Surrogate-model predictions

cubic HoHg(111)/trigonal Mg$_{4}$Nb$_{2}$O$_{9}$(0001) interface | estimated r²SCAN+rVV10 (remark: this method failed a lab check: work of separation) | work of separation 2.2 J/m²
orthorhombic BaAu$_{2}$P$_{4}$(001)/orthorhombic KAuO$_{2}$(011) interface | estimated r²SCAN+rVV10 | work of separation 0.6 J/m²
orthorhombic PdGe(101)/hexagonal AlB$_{2}$(0001) interface | estimated r²SCAN+rVV10 | work of separation 2.6 J/m²
P4/mmm TiAl(001) on Pbcn Mo2C(111) | estimated r²SCAN+rVV10 | work of separation 4.8 J/m²
cubic ZnTe(100)/cubic SrTiO$_{3}$(100) interface | estimated r²SCAN+rVV10 | work of separation 0.7 J/m²
rhombohedral SrSn$_{2}$As$_{2}$(0001)/trigonal MgO$_{2}$H$_{2}$(0001) interface | estimated r²SCAN+rVV10 (remark: this method failed a lab check: work of separation) | work of separation 0.2 J/m²
cubic Cr(100)/cubic Pd$_{13}$Te$_{3}$(100) interface | estimated r²SCAN+rVV10 | work of separation 3.5 J/m²
hexagonal V$_{2}$GaC(10$\bar{1}$0)/cubic ScNiBi(110) interface | estimated r²SCAN+rVV10 (remark: this method failed a lab check: work of separation) | work of separation 1.6 J/m²
orthorhombic LaRh(010)/tetragonal Y$_{2}$BiO$_{2}$(101) interface | estimated r²SCAN+rVV10 | work of separation 1.2 J/m²
tetragonal ZrSiSe(001)/cubic ThTe(110) interface | estimated r²SCAN+rVV10 | work of separation 1.1 J/m²
cubic HfB$_{12}$(110)/cubic YPt$_{3}$(110) interface | estimated r²SCAN+rVV10 | work of separation 5.2 J/m²
cubic GeTe(100)/orthorhombic RuP$_{2}$(101) interface | estimated r²SCAN+rVV10 | work of separation 1.6 J/m²
cubic Co$_{2}$MnGa(110)/cubic Pt(111) interface | estimated r²SCAN+rVV10 | work of separation 4.7 J/m²
tetragonal Ti$_{5}$Te$_{4}$(110)/tetragonal BaTiO$_{3}$(210) interface | estimated r²SCAN+rVV10 (remark: this method failed a lab check: work of separation) | work of separation 1.2 J/m²
Pna21 CdP2(010) on 4H SiC(11-20) | estimated r²SCAN+rVV10 | work of separation 1.3 J/m²
cubic V(110)/cubic ZrRh$_{3}$(111) interface | estimated r²SCAN+rVV10 | work of separation 5.7 J/m²
cubic InP(110)/rhombohedral Al$_{4}$C$_{3}$(0001) interface | estimated r²SCAN+rVV10 | work of separation 0.5 J/m²
Pnma NiGe(101) on Pnnm CuSe2(010) | estimated r²SCAN+rVV10 | work of separation 1.5 J/m²
tetragonal Ta$_{2}$Se(001)/monoclinic ScTaO$_{4}$(110) interface | estimated r²SCAN+rVV10 (remark: this method failed a lab check: work of separation) | work of separation 0.3 J/m²
orthorhombic PbO(100)/orthorhombic Gd$_{3}$GaO$_{6}$(110) interface | estimated r²SCAN+rVV10 | work of separation 0.5 J/m²
cubic NbN(100)/tetragonal ZrS(001) interface | estimated r²SCAN+rVV10 | work of separation 1.2 J/m²
cubic CoAl$_{2}$O$_{4}$(110)/orthorhombic Sb$_{2}$Se$_{3}$(100) interface | estimated r²SCAN+rVV10 | work of separation 0.8 J/m²
W(111) [Im$\bar{3}$m]/tetragonal SrTiN$_{2}$(001) interface | estimated r²SCAN+rVV10 (remark: this method failed a lab check: work of separation) | work of separation 2.1 J/m²
I4/mcm Co2B(101) on C2/m Nb2Se(100) | estimated r²SCAN+rVV10 | work of separation 3.1 J/m²
tetragonal CuGaSe$_{2}$(103)/tetragonal Ag$_{2}$ZnSnS$_{4}$(103) interface | estimated r²SCAN+rVV10 | work of separation 1.4 J/m²
P-3m1 PtTe2(0001) on Fm-3m AgBr(110) | estimated r²SCAN+rVV10 (remark: this method failed a lab check: work of separation) | work of separation 0.4 J/m²
cubic CuI(110)/rhombohedral RbPrSe$_{2}$(0001) interface | estimated r²SCAN+rVV10 | work of separation 0.3 J/m²
Im-3m Nb(100) on Pnma Sr2Si(100) | estimated r²SCAN+rVV10 (remark: this method failed a lab check: work of separation) | work of separation 1.5 J/m²
cubic DyH$_{2}$(111)/monoclinic TaSb$_{2}$(10$\bar{1}$) interface | estimated r²SCAN+rVV10 | work of separation 1.4 J/m²
tetragonal AlInP$_{2}$(100) [zincblende (110)]/trigonal Si$_{3}$N$_{4}$(10$\bar{1}$0) interface | estimated r²SCAN+rVV10 | work of separation 2.1 J/m²
tetragonal PdHg(110)/cubic KMgH$_{3}$(110) interface | estimated r²SCAN+rVV10 (remark: this method failed a lab check: work of separation) | work of separation 1.1 J/m²
P63/mmc WB2(0001) on Pm-3m LaMg(110) | estimated r²SCAN+rVV10 | work of separation 3.1 J/m²